Estimates for ideal, clean interfaces

When the Co(100) [Fm-3m]/LaS(100) [Fm-3m] interface is calculated with ML-r2SCAN+rVV10, the work of separation is 1.97 J/m². When the Mo3Ga(111) [Pm-3n]/BAs(111)B [F-43m] interface is calculated with ML-r2SCAN+rVV10 (remark: this method failed a lab check: work of separation), the work of separation is 3.69 J/m². We ran ML-r2SCAN+rVV10 on the Tc(10-10) [P6_3/mmc]/Sr2NBr(10-14) [R-3m] interface (remark: this method failed a lab check: work of separation) and found that its work of separation is 2.02 J/m². When F-43m BeTe(100) on Fm-3m NiO(100) is calculated with ML-r2SCAN+rVV10, the work of separation is 1.38 J/m². When the Rh(111) [Fm-3m]/NiAl(110) [Pm-3m] interface is calculated with ML-r2SCAN+rVV10, the work of separation is 4.76 J/m². We ran ML-r2SCAN+rVV10 on the GeTe(110) [Fm-3m]/AlWO4(20-1) [C2/m] interface and found that its work of separation is 0.6 J/m². We ran ML-r2SCAN+rVV10 on Fm-3m SnTe(110) on Cmc21 Ag2GeS3(100) and found that its work of separation is 0.37 J/m². We ran ML-r2SCAN+rVV10 on the CuMnAs(001) [P4/nmm]/CoPt(100) [P4/mmm] interface and found that its work of separation is 3.74 J/m². We ran ML-r2SCAN+rVV10 on the Na(100) [Im-3m]/NdB6(111) [Pm-3m] interface and found that its work of separation is 0.82 J/m². When Pm-3m VRh3(100) on Pm-3m TbHg(110) is calculated with ML-r2SCAN+rVV10, the work of separation is 3.54 J/m². We ran ML-r2SCAN+rVV10 on the Sc5Ge3(10-10) [P6_3/mcm]/RbLuSe2(10-14) [R-3m] interface (remark: this method failed a lab check: work of separation) and found that its work of separation is 1.03 J/m². When C2/m Nb2Se(100) on Pnma Fe3C(010) is calculated with ML-r2SCAN+rVV10, the work of separation is 2.89 J/m².